Machine-learning estimates, not calculations

Compound	Functional	Remark	Work of separation [J/m²]
Mo5Si3 (101) [I4/mcm]/NbPd3 (101) [I4/mmm] stack	ML-predicted r²SCAN+rVV10	-	4.74
MoSi2 (001) [I4/mmm]/TbTe (100) [Fm-3m] stack	ML-predicted r²SCAN+rVV10	-	1.63
MoC (10−11) (tungsten carbide type)/Ni (001) interface	ML-predicted r²SCAN+rVV10	this method has passed no lab check, and failed one on pairs that react	4.26
V(110) on SiO2(0001) (quartz structure)	ML-predicted r²SCAN+rVV10	this method failed a lab check: a work of adhesion's change between two substrates	0.31